ML estimates for real and hypothetical materials (not first-principles results)

- monolayer SnSe2/Al (100) interface: ML-r2SCAN+rVV10 with HSE06 band edges (remark: this method failed a lab check) electron injection barrier 0.3 eV
- monolayer phosphorene/Cr (110) interface: ML-r2SCAN+rVV10 with HSE06 band edges (remark: this method failed a lab check) electron injection barrier 0.6 eV
- monolayer Bi2Te3/Mo (111) interface: ML-r2SCAN+rVV10 with HSE06 band edges (remark: this method failed a lab check) electron injection barrier -0.7 eV
- monolayer GaTe/TiC (100) interface: ML-r2SCAN+rVV10 with HSE06 band edges (remark: this method failed a lab check) electron injection barrier 0.9 eV
- monolayer α-In2Se3 (tetrahedral In down) on graphite: ML-r2SCAN+rVV10 with HSE06 band edges (remark: this method failed a lab check) electron injection barrier 0.5 eV
- monolayer SnS/ZrSiS interface: ML-r2SCAN+rVV10 with HSE06 band edges (remark: this method failed a lab check) electron injection barrier 1.6 eV
- monolayer GaSe/PdTe2 interface: ML-r2SCAN+rVV10 with HSE06 band edges (remark: this method failed a lab check) electron injection barrier 1.3 eV
- monolayer PdS2/TiSe2 interface: ML-r2SCAN+rVV10 with HSE06 band edges (remark: this method failed a lab check) electron injection barrier 1.3 eV
- monolayer InSe on TiTe2: ML-r2SCAN+rVV10 with HSE06 band edges (remark: this method failed a lab check) electron injection barrier 0.9 eV
- monolayer α-In2Se3 (tetrahedral In down)/TaN (100) interface: ML-r2SCAN+rVV10 with HSE06 band edges (remark: this method failed a lab check) electron injection barrier 0.2 eV
- monolayer WSi2N4/Pt (100) interface: ML-r2SCAN+rVV10 with HSE06 band edges (remark: this method failed a lab check) electron injection barrier 1.9 eV
- monolayer SnSe/Tl (10-10) interface: ML-r2SCAN+rVV10 with HSE06 band edges (remark: this method failed a lab check) electron injection barrier 0.5 eV